Compound & Theory & Remark & Conduction band offset (MgSe₀.₄₃₇₅Te₀.₅₆₂₅ relative to MgS₀.₃₁₂₅Te₀.₆₈₇₅) [eV] \\
\hline
junction between MgS₁₋ₓTeₓ (x = 0.6875) and MgSe₁₋ₓTeₓ (x = 0.5625) on GaSb(001) & ML-HSE06+SOC & this method failed a lab check & -0.01 \\